# A fitted model's guesses for materials that may not exist (not first-principles results)

1. CsBrO4 (I4_1/amd): ML-r²SCAN electronic contribution to the dielectric constant from r2SCAN 2.36
2. amorphous Ti0.69Al0.16Ca0.1Ta0.05O0.961N0.589: ML-r2SCAN+rVV10 (remark: a learned potential made the glass) Young's modulus 147 GPa